Learned estimates of DFT results for possibly hypothetical materials (not first-principles results)

With ML-r²SCAN, we obtain for V$_{5}$Ni$_{8}$W$_{5}$ (C2/m, monoclinic) (remark: without LO-TO splitting) an ω$_{max}$(Γ) of 323 cm^-1.

Calculations on Ru$_{3}$Pb/a-HfSiO$_{4}$ with ML-r²SCAN (remark: a learned potential made the glass; this method failed a lab check) yield an effective gate work function φ$_{m}$,eff of 4.47 eV.